Machine-learning estimates, not calculations

wurtzite GaN (P63mc), Ge on Ga's site next to Nb on Ga's site / estimated HSE06 / pair binding energy ((Ge_Ga–Nb_Ga)²⁺ from Ge_Ga⁺ + Nb_Ga⁺, positive means attraction): -0.38 eV
4H-CSi, S–Ba defect pair (SC–BaC) / surrogate HSE06 / pair binding energy (Fermi energy at the valence band edge, positive means attraction): -0.98 eV